Estimated by a model fitted to DFT

[ML-predicted r2SCAN+rVV10] CrO2 (100) [P42/mnm] on top of PdS (001) [P42/m] (remark: this method failed a lab check: work of separation): work of separation = 0.91 J m⁻²
[ML-predicted r2SCAN+rVV10] ZnCN2 (110) [I-42d] on top of NdCuS2 (001) [P21/c]: work of separation = 0.67 J m⁻²
[ML-predicted r2SCAN+rVV10] Lu2WO6 (101) [P2/c] on top of LiBr (110) [Fm-3m]: work of separation = 1.05 J m⁻²
[ML-predicted r2SCAN+rVV10] ZrGe2 (010) [Cmcm] on top of Gd2BiO2 (101) [I4/mmm]: work of separation = 1.72 J m⁻²